# Surrogate-model predictions for known or invented materials (not calculations)

Compound & Space group & System & Method & Remark & Result \\
\hline
CaCo$_{3}$Fe$_{8}$O$_{16}$ & R3m & - & ML-r2SCAN, with HSE06's ε∞ & - & total (electronic + ionic) dielectric constant 16 \\
ordered In$_{10}$Si$_{0.75}$Ge$_{0.25}$ & Pmm2 & neutral missing In atom ($\mathrm{v_{In}}$), In-rich & ML-DFT-r2SCAN & - & E$_{form}$ 0.0 eV \\
interface between ScRu and N-terminated diamond(110) & - & - & ML-r2SCAN with HSE06 band edges & this method failed a lab check & Schottky barrier Φ$_{n}$ 2.8 eV \\
LiCd$_{2}$AlTe$_{4}$ & C2/m & missing Cd atom ($\mathrm{v_{Cd}}$), in the growth that favours it most & ML-r2SCAN+rVV10 with HSE06 band edges & further charges may be stable & ΔH$_{f}$ (E$_{F}$ = E$_{VBM}$ + E$_{g}$/2) 0.9 eV \\
Co$_{0.69}$B$_{0.23}$Si$_{0.08}$ amorphous alloy & - & - & ML-DFT-r2SCAN & a learned potential made the glass & density ρ 7.9 g cm⁻³ \\
amorphous Si49La25Ta21Y5 oxide & - & - & an ML model of a learned potential & - & density ρ 4.7 g cm⁻³ \\
CrF$_{2}$ & C2/m & - & ML-DFT-HSE06 & - & electronic contribution to the dielectric constant 2.4 \\
TmBiTe$_{3}$ & R3m & - & ML-r2SCAN+U+rVV10 & - & shear modulus G 20 GPa \\